Estimated by a model fitted to DFT

{"compound": "orthorhombic IrSi(011) deposited on rhombohedral RbErS₂(0001)", "method": "ML-predicted r2SCAN+rVV10", "remark": "this method failed a lab check: work of separation", "work of separation [J/m²]": 0.34}
{"compound": "fcc Pt(111) deposited on C40 NbGe₂(10-11)", "method": "ML-predicted r2SCAN+rVV10", "work of separation [J/m²]": 3.88}